Machine-learning estimates, not calculations

Cu(111) on tungsten carbide-structured MoC(10−11)
functional: estimated r²SCAN+rVV10
remark: this method has passed no lab check, and failed one on pairs that react
work of separation: 3.14 J/m²

ZrTe(10-10) on a Mg(0001) substrate
functional: estimated r²SCAN+rVV10
work of separation: 0.63 J/m²

Ta2C(0001) on a NbB2(10-11) substrate
functional: estimated r²SCAN+rVV10
work of separation: 4.82 J/m²

Ir2Si(001) on an Ir2P(111) substrate
functional: estimated r²SCAN+rVV10
work of separation: 3.47 J/m²

Ibam SiSe2(110) on F-43m GaP(110)
functional: estimated r²SCAN+rVV10
work of separation: 0.27 J/m²

V5Si3(100) on a TiSi2(111) (Fddd) substrate
functional: estimated r²SCAN+rVV10
work of separation: 4.28 J/m²

rhombohedral Ga2O3(01-12) on a NaHF2(11-20) substrate
functional: estimated r²SCAN+rVV10
work of separation: 0.94 J/m²

Nb3B2(110) on a HfS2(0001) substrate
functional: estimated r²SCAN+rVV10
remark: this method failed a lab check: work of separation
work of separation: 2.13 J/m²

C2/c Pd5B2(100) on Im-3m Na(110)
functional: estimated r²SCAN+rVV10
work of separation: 1.82 J/m²

WC(10-10) on a cubic CuI(111)A substrate
functional: estimated r²SCAN+rVV10
remark: this method failed a lab check: work of separation
work of separation: 1.2 J/m²

Im-3m W(110) on Pnma CsPbBr3(010)
functional: estimated r²SCAN+rVV10
remark: this method failed a lab check: work of separation
work of separation: 1.26 J/m²

TaB(111) on a rhombohedral GeTe(11-20) substrate
functional: estimated r²SCAN+rVV10
remark: this method failed a lab check: work of separation
work of separation: 2.05 J/m²

ScGe(111) on a BaAl2Te4(100) substrate
functional: estimated r²SCAN+rVV10
remark: this method failed a lab check: work of separation
work of separation: 0.54 J/m²

Cmcm SrSn(001) on P63/mmc Mg(10-10)
functional: estimated r²SCAN+rVV10
work of separation: 1.09 J/m²

I4/mmm Ba2SnO4(001) on P-4m2 AlInAs2(001) [zincblende (100)]
functional: estimated r²SCAN+rVV10
work of separation: 0.96 J/m²

Pmmn CuTe(001) on P42/mnm MoO2(101)
functional: estimated r²SCAN+rVV10
work of separation: 0.62 J/m²